Compound & Space group & System & Method & Remark & E_CBM - E(1+/0) [eV] \\
\hline
Sr4As2O & I4/mmm & Li on Sr's site & ML-HSE06 & further charges may be stable & 1.80 \\
NbScO4 & Pnc2 & Ga dopant on a Nb site (GaNb) & ML-r2SCAN with HSE06 band edges & further charges may be stable & 3.79 \\
BaV2O6 & C2/m & interstitial O & ML-r2SCAN with HSE06 band edges & further charges may be stable & 2.76 \\
PdMgF6 & R-3 & F interstitial (F_i) & ML-HSE06 & further charges may be stable & 3.73 \\
Zn3CaO4 & Cm & F dopant on an O site (FO) & ML-r2SCAN with HSE06 band edges & further charges may be stable & 0.02 \\
SnCdAg2Se3S & Cm & F dopant on a Se site (FSe) & ML-DD-RSH-CAM & further charges may be stable & 0.06 \\
As2SeS2 & P21/c & Se-on-As antisite (SeAs) & ML-r2SCAN+rVV10 with HSE06 band edges & further charges may be stable & 0.75 \\
CdAg2SiTe3S & Cm & Si-site vacancy (VSi) & ML-r2SCAN+rVV10 with HSE06 band edges & further charges may be stable & 0.95 \\
InBiS3 & Pnma & interstitial H (H_i) & ML-DD-RSH-CAM & further charges may be stable & 0.01 \\
SrAs2 & P43212 & As-site vacancy (VAs) & ML-HSE06 & further charges may be stable & 0.37 \\
Ca4YO10Ga3 & R-3 & O-site vacancy (VO) & ML-HSE06 & further charges may be stable & 2.04 \\
DyOF & R-3m & Fe on Dy's site & ML-HSE06 & further charges may be stable; 4f levels left out & 5.45 \\
Ca2GeO4 & I4/mmm & O interstitial (O_i) & ML-r2SCAN with HSE06 band edges & further charges may be stable & 4.43 \\
Mg5Se4S & Immm & Fe dopant on a Mg site (FeMg) & ML-r2SCAN with HSE06 band edges & further charges may be stable & 2.07 \\
monoclinic Ga2CaO4 & - & Cr dopant on a Ga site (CrGa) & ML-r2SCAN with HSE06 band edges & further charges may be stable & 1.64 \\
Al4GaN5 & R3m & N-site vacancy (VN) & ML-HSE06 & further charges may be stable & 0.84 \\
AgCaP & P63/mmc & Ag interstitial (Ag_i) & ML-DD-RSH-CAM & further charges may be stable & 0.11 \\
SiO2 & Cc & N on O's site & ML-HSE06 & further charges may be stable & 6.35 \\
Ac10Ba5Te12S8 & P3 & Y dopant on a Ba site (YBa) & ML-HSE06 & further charges may be stable & 0.00 \\
CaN6 & Fddd & interstitial H (H_i) & ML-r2SCAN with HSE06 band edges & further charges may be stable & 2.56 \\
Mg2Ge2As3P & C2 & Ga dopant on a Ge site (GaGe) & ML-HSE06 & further charges may be stable & 1.72 \\
Ga2CuO4 & Imma & Ga-on-Cu antisite (GaCu) & ML-HSE06 & further charges may be stable & 1.23 \\
YCuS2 & Pnma & Zr on Y's site & ML-DD-RSH-CAM & further charges may be stable & 0.93 \\
zircon-type VYO4 & - & O interstitial (O_i) & ML-HSE06 & further charges may be stable & 3.49 \\